Estimates for ideal, clean interfaces

Calculations on cubic RhSi(100) deposited on trigonal Ni2In3(01-11) with ML-r2SCAN+rVV10 yield an ideal work of separation of 2.16 J m-2.